Approximate values from a learned model for possibly hypothetical materials (not calculations).

With ML-r²SCAN+rVV10 with HSE06 band edges, we obtain for cubic SiGe(110) on cubic RbAu(110) a valence band offset of SiGe with respect to RbAu of 0.27 eV.